Estimates, from a fitted model

Columns: ML-estimated band gap energy [eV]; ML-estimated enthalpy of formation [eV/at.]; ML-estimated thermal conductivity k [W m⁻¹ K⁻¹]
LaBiSSe₀.₉₅Te₀.₀₅O, 0.49 -1.85 1.15
Eu₂Ge₂Se₂S₃, 1.77 -1.34 1.47
PdZr₂Rb₂Se₆, 0.96 -1.33 0.75
Ga₀.₉₅In₀.₀₅Se, 2.03 -0.83 9.4
Sr₀.₃Ca₀.₃Mo₀.₈₅Pb₀.₄W₀.₁₅O₄, 3.50 -2.31 1.72
Ga₂MgTe₄, 1.80 -0.60 2.15
SiGe0.8S0.2, 1.12 -0.13 12.5
In₀.₅₂Ga₁.₄₈CuS₃.₅, 1.93 -0.78 2.18
Ga₂CaTe₄, 1.01 -0.81 1.07
CuGa₂O₄, 2.66 -1.85 6.2
TeGaSbO₆, 3.94 -1.60 3.60
K3La0.6B5.4BrO10, 6.05 -2.70 1.80
TaCu₂AgS₄, 2.71 -0.66 2.28
Cr2Hg0.8Mg0.2Se4, 0.78 -0.66 1.63
K₂Pd₃Se₃.₂₅S₀.₇₅, 1.37 -0.73 1.36
SrLaAgO3 (Cmcm), 3.41 -2.61 1.77
Pb₃Zn₃Nb₂Na₂O₁₅, 2.70 -1.86 1.67
SbCl3O, 3.10 -0.99 1.08
Bi₂AgBr₇, 2.32 -0.69 0.295
BiFeSr₂Se₅, 0.69 -1.17 0.82
Cs₄SnPd₃I₁₂, 1.00 -0.95 0.371
BiGd₂AgO₅, 2.79 -2.44 1.16
BaLiB5O9, 5.64 -2.80 2.44
V3Cr(PbO4)3, 1.90 -2.06 1.26